Machine-learning estimates, not calculations

compound, theory, remark, work of separation [J/m²]
I4/mmm HfH2(112) on P6422 TaSi2(10-11), ML-predicted r²SCAN+rVV10, -, 3
TlBr(100) [Pm-3m]/BaTe(100) [Fm-3m] interface, ML-predicted r²SCAN+rVV10, -, 0.3
Pd4Se(100) [P-42_1c]/FeAs2(010) [Pnnm] interface, ML-predicted r²SCAN+rVV10, this method failed a lab check: work of separation, 2.9
CrB4(100) [Pnnm]/InGaN2(100) [Pmc2_1] [wurtzite (11-20)] interface, ML-predicted r²SCAN+rVV10, this method failed a lab check: work of separation, 3